Rough figures, taken from calculations and perturbed at random.

Entry for Pd solute in Ta at 600 K: approximate r²SCAN segregation energy at the most favourable site = -0.06 eV.
At the approximate HSE level, the association energy (neutral defects, positive if bound) for Al on Si's site next to Ti on Hf's site in HfSiO4 (I41/amd) is 0.17 eV.
Approximate HSE (+/0) defect level below the bottom of the conduction band for the F_O–Li_Ga center in β-Ga2O3 (C2/m): 3.3 eV.
When Mg in place of Ga or In at the interface of In0.25Ga0.75N on GaN(0001) (2.85×10¹⁴ per cm²) is treated with approximate r²SCAN, the interfacial segregation energy relative to bulk GaN is about -0.05 eV.
For the In0.25Ga0.75As/GaAs(001) heterojunction with an interfacial S_As defect (1.56·10¹⁴ at./cm²), approximate r²SCAN gives the ΔE (substituting for As in bulk In0.25Ga0.75As, relative to the main interface site) as -0.10 eV.
Going by approximate r2SCAN+rVV10 with HSE06 band edges, the conduction band offset Ec(PtTeS) − Ec(GaS) for a PtTeS/GaS van der Waals heterostructure should be about -1.96 eV.
